Task: estimate the ML-HSE06 result for rhombohedral Nb2InOs2RuO12 (#160).
Answer: estimated band gap 0.6 eV

Task: estimate the ML-r²SCAN with HSE06 band edges result for Sn on Bi's site in SrBi2Nb2O9 (Cmc21) (in the growth that favours it most) (remark: further charges may be stable).
Answer: defect formation energy at mid-gap 0.9 eV

Task: estimate the ML-r2SCAN result for tetragonal N3AuO2 (#136).
Answer: m_h 2.8 mₑ

Task: estimate the ML-r²SCAN+rVV10 result for orthorhombic BaMgSnSe4 (#43).
Answer: average electron effective mass 0.8 mₑ

Q: What does ML-r2SCAN give for a-SiO2/a-HfO2 (oxide layer: 75% Ge + 25% Tl) (remark: a learned potential made the glass; this method failed a lab check; the HfO2 is largely crystalline)?
A: The change in threshold voltage is -0.51 V.

Q: What does ML-r²SCAN+rVV10 with HSE06 band edges give for the ZrSiO4(100) (I41/amd)/Cu2CdSiTe4(001) (I-42m) heterojunction?
A: The barrier height for holes going from ZrSiO4 to Cu2CdSiTe4 is -4.5 eV.

Q: What does ML-RPBE give for the (112) surface of orthorhombic Dy2Fe2Sn (#71)?
A: The DFT (RPBE) adsorption energy for Cl* is -2.3 eV.

Q: What does ML-HSE06 give for monoclinic TbCaO3 (#5)?
A: The electronic contribution to the dielectric constant is 3.4.

Task: estimate the ML-HSE06 result for orthorhombic Na6Sr4TaSbO12 (#22).
Answer: electronic contribution to the dielectric constant 3.1

Task: estimate the ML-r2SCAN result for Li2Ag4Te3 (P3m1).
Answer: electronic contribution to the dielectric constant 9

Q: What does ML-r2SCAN give for Li5SnP3 (C2/c) (temperature: 300)?
A: The direction-averaged phonon thermal conductivity of the isotopically pure crystal at 300 K from the Boltzmann transport equation with r2SCAN is 1.7 W/m-K.

Q: What does ML-r2SCAN give for a largely disordered Pb3Ti/a-Al2O3 gate stack (remark: a learned potential made the glass)?
A: The ideal work of separation with unrelaxed surfaces is 0.7 J m-2.

Q: What does ML-r2SCAN give for Zr7SiN8 (Fm-3m) (remark: without LO-TO splitting)?
A: The highest optical phonon frequency at Γ is 594 cm^-1.

Task: estimate the ML-HSE06 result for tetragonal Cd2PoSe (#115).
Answer: estimated band gap 0.6 eV

Q: What does ML-HSE06 give for monoclinic Y2Al2RuC2O15 (#15)?
A: The estimated band gap is 2.2 eV.

Q: What does ML-r²SCAN+rVV10 give for the (001) surface of monoclinic C6H4CdN4S2 (#11) (from the bulk band edges)?
A: The VBM depth below vacuum is 6.4 eV.